{"formula": "Ca8O14RuW2", "sg": "C2", "xc": "ML-HSE06 hybrid DFT", "high-frequency dielectric constant": 4.09}
{"formula": "Ge3O4SiSr12", "sg": "P6_3mc", "xc": "ML-r²SCAN+rVV10", "remark": "without LO-TO splitting", "highest Γ-point phonon frequency [cm-1]": 409}